Surrogate-model predictions

| formula | functional | remark | work of separation [J/m²] |
|---|---|---|---|
| film of tetragonal Sr₂Nb₅O₉(001) on CrB-type TaB(111) | ML-r2SCAN+rVV10 | - | 1.84 |
| film of tetragonal BaNb₄O₆(100) on cubic NiAl(110) | ML-r2SCAN+rVV10 | - | 2.48 |
| Ce(001) in contact with TiSi-terminated Ti₅Si₃(101̄1) | ML-r2SCAN+rVV10 | this method has passed no lab check, and failed one on pairs that react | 2.91 |
| film of hexagonal Sc₂O₂S(0001) on hexagonal BeO(0001)A | ML-r2SCAN+rVV10 | - | 1.07 |